Estimated by a model fitted to DFT

ML-estimated r2SCAN+rVV10 run on I41/amd YSi2(001) on P4/nmm LaCuOS(102) (remark: this method failed a lab check: work of separation) finished: ideal work of separation (W_sep) = 1.5 J m⁻²
ML-estimated r2SCAN+rVV10 run on tetragonal W2B(001) on a C15 NdPt2(100) substrate finished: ideal work of separation (W_sep) = 4.6 J m⁻²
ML-estimated r2SCAN+rVV10 run on B2 YAg(100) on a cubic BP(100) substrate (remark: this method failed a lab check: work of separation) finished: ideal work of separation (W_sep) = 3.3 J m⁻²
ML-estimated r2SCAN+rVV10 run on orthorhombic RuP2(001) on a columbite CaNb2O6(100) substrate finished: ideal work of separation (W_sep) = 1.1 J m⁻²
ML-estimated r2SCAN+rVV10 run on rhombohedral Ni3C(10-14) on a hexagonal Be(0001) substrate finished: ideal work of separation (W_sep) = 4.2 J m⁻²
ML-estimated r2SCAN+rVV10 run on Fm-3m Rh2P(100) on Fm-3m Ir(111) finished: ideal work of separation (W_sep) = 4.9 J m⁻²
ML-estimated r2SCAN+rVV10 run on hexagonal Ta4AlC3(0001) on a tetragonal CuInS2(101) substrate (remark: this method failed a lab check: work of separation) finished: ideal work of separation (W_sep) = 2.7 J m⁻²
ML-estimated r2SCAN+rVV10 run on Pnma Sr3SiO(010) on Pnna GeAsSe(001) finished: ideal work of separation (W_sep) = 0.7 J m⁻²
ML-estimated r2SCAN+rVV10 run on L10 NbIr(100) on an AlB2-type YbSi2(11-21) substrate finished: ideal work of separation (W_sep) = 4.5 J m⁻²
ML-estimated r2SCAN+rVV10 run on tetragonal Ti4O5(001) on a cubic TlBr(110) substrate (remark: this method failed a lab check: work of separation) finished: ideal work of separation (W_sep) = 0.8 J m⁻²
ML-estimated r2SCAN+rVV10 run on trigonal La2O3(0001) on a cubic AgBr(110) substrate finished: ideal work of separation (W_sep) = 0.8 J m⁻²
ML-estimated r2SCAN+rVV10 run on tetragonal Nb5Si3(101) on an orthorhombic OsP2(010) substrate (remark: this method failed a lab check: work of separation) finished: ideal work of separation (W_sep) = 3.7 J m⁻²
ML-estimated r2SCAN+rVV10 run on P213 CoSi(110) on I-42d MgSiAs2(100) (remark: this method failed a lab check: work of separation) finished: ideal work of separation (W_sep) = 1.6 J m⁻²
ML-estimated r2SCAN+rVV10 run on hexagonal Be(10-10) on a CsCl-type TbZn(100) substrate finished: ideal work of separation (W_sep) = 2.9 J m⁻²
ML-estimated r2SCAN+rVV10 run on trigonal Ag2F(10-10) on an orthorhombic HfSi2(010) substrate finished: ideal work of separation (W_sep) = 2.8 J m⁻²
ML-estimated r2SCAN+rVV10 run on P63/mmc Ta3AlC2(0001) on 6H SiC(0001)B (remark: this method failed a lab check: work of separation) finished: ideal work of separation (W_sep) = 5.6 J m⁻²
ML-estimated r2SCAN+rVV10 run on interface between Au(001) and Ti-terminated Ti5Si3(0001) (Mn5Si3 structure) (remark: this method has passed no lab check, and failed one on pairs that react) finished: separation work = 3.7 J m⁻²
ML-estimated r2SCAN+rVV10 run on tetragonal Y2BiO2(001) on a tetragonal Bi2O2Se(103) substrate (remark: this method failed a lab check: work of separation) finished: ideal work of separation (W_sep) = 2.4 J m⁻²
ML-estimated r2SCAN+rVV10 run on hexagonal WB2(0001) on a grossite CaAl4O7(100) substrate (remark: this method failed a lab check: work of separation) finished: ideal work of separation (W_sep) = 1.9 J m⁻²
ML-estimated r2SCAN+rVV10 run on interface between Cd(0001) and N-terminated TaN(10−12) (tungsten carbide structure) (remark: this method has passed no lab check, and failed one on pairs that react) finished: separation work = 1 J m⁻²
ML-estimated r2SCAN+rVV10 run on tetragonal MoO2(101) on a rhombohedral InBO3(10-11) substrate (remark: this method failed a lab check: work of separation) finished: ideal work of separation (W_sep) = 1.5 J m⁻²
ML-estimated r2SCAN+rVV10 run on interface between AgMg(110) and GaN(11−20) (wurtzite structure) (remark: this method failed its lab check) finished: separation work = 1.7 J m⁻²
ML-estimated r2SCAN+rVV10 run on orthorhombic PbCl2(100) on a cubic CaTe(100) substrate finished: ideal work of separation (W_sep) = 0.4 J m⁻²
ML-estimated r2SCAN+rVV10 run on Im-3m Nb(110) on P-3m1 CaMg2Sb2(0001) (remark: this method failed a lab check: work of separation) finished: ideal work of separation (W_sep) = 1.6 J m⁻²
ML-estimated r2SCAN+rVV10 run on tetragonal Sr4As2O(001) on a hexagonal SrIn2P2(0001) substrate finished: ideal work of separation (W_sep) = 1.1 J m⁻²
ML-estimated r2SCAN+rVV10 run on tetragonal BaNb4O6(001) on a hexagonal Pt2B(0001) substrate finished: ideal work of separation (W_sep) = 1.8 J m⁻²
ML-estimated r2SCAN+rVV10 run on interface between Pb(111) and Ta2C(01−12) (anti-CdI2 structure) (remark: this method has passed no lab check, and failed one on pairs that react) finished: separation work = 2.3 J m⁻²
ML-estimated r2SCAN+rVV10 run on anti-ThCr2Si2-type Gd2BiO2(101) on an orthorhombic Rb2PtS2(001) substrate (remark: this method failed a lab check: work of separation) finished: ideal work of separation (W_sep) = 0.5 J m⁻²
ML-estimated r2SCAN+rVV10 run on α-Ga(111) on a tetragonal Ti2N(210) substrate finished: ideal work of separation (W_sep) = 3 J m⁻²
ML-estimated r2SCAN+rVV10 run on cubic HfB12(111) on a hexagonal K3Bi(0001) substrate (remark: this method failed a lab check: work of separation) finished: ideal work of separation (W_sep) = 1.1 J m⁻²
ML-estimated r2SCAN+rVV10 run on P-62m TaN(10-11) on P6/mmm Li3N(10-10) (remark: this method failed a lab check: work of separation) finished: ideal work of separation (W_sep) = 1.7 J m⁻²
ML-estimated r2SCAN+rVV10 run on perovskite Ti3AlC(100) on a hexagonal LaCu2(10-11) substrate finished: ideal work of separation (W_sep) = 2.4 J m⁻²